Properties predicted by machine learning for known or invented materials (not simulated directly):

Nb$_3$TeBr$_7$ [P3m1, trigonal], Te vacancy defect ($\mathrm{Vac_{Te}}$) by ML-HSE06 (remark: further charges may be stable) => transition level ε(+/0) measured from the VBM 0.51 eV
ordered K$_{0.5}$Li$_{0.5}$GaTe$_2$ [Cmcm, orthorhombic], (021)-oriented surface by ML-r2SCAN+rVV10 => surface energy σ 0.31 J/m2
Sc4Rh5Al [P4/mmm] by ML-r2SCAN => bare plasma frequency ω$_{pl}$ 3.59 eV
SrAg6O4 [Pnna] by ML-r2SCAN => modulus of rigidity (G) 12.7 GPa
Y2MnRuO6 [P21/c] by ML-r2SCAN (remark: without LO-TO splitting) => top zone-centre optical mode 640 cm^-1
Er$_2$CdS$_4$ [Fd$\bar{3}$m, cubic] by ML-r2SCAN => ΔE$_f$ -1.97 eV/atom
β-AlGaO$_3$/β-Al$_{0.25}$In$_{0.25}$Ga$_{1.5}$O$_3$ heterojunction, strained to β-AlGaO$_3$ (010) by an ML model of a dielectric-dependent hybrid with spin–orbit coupling (remark: this method failed a lab check) => conduction band offset (β-Al$_{0.25}$In$_{0.25}$Ga$_{1.5}$O$_3$ relative to β-AlGaO$_3$) -1.22 eV
Se5Ga2Sn13 [P2/m] by ML-r2SCAN => incompressibility 34.4 GPa
Sn2TiS4 [P21/m] by ML-r2SCAN+rVV10 => predicted bandgap energy 0.97 eV
HfTeS [P2/m, monoclinic] by ML-r2SCAN+rVV10 => ΔE$_f$ -1.39 eV/atom
InSb$_{0.375}$P$_{0.625}$/In$_{0.25}$Al$_{0.75}$As$_{0.8125}$Sb$_{0.1875}$ heterojunction, strained to InP (110) by ML-HSE06 with spin–orbit coupling (remark: this method failed a lab check) => conduction band offset (In$_{0.25}$Al$_{0.75}$As$_{0.8125}$Sb$_{0.1875}$ relative to InP$_{0.625}$Sb$_{0.375}$) 0.53 eV
Ba$_2$NH [R$\bar{3}$m, rhombohedral] by ML-r2SCAN => isotope-pure κ$_{ph}$ at room temperature, averaged over directions (BTE, r2SCAN) 2.19 W/mK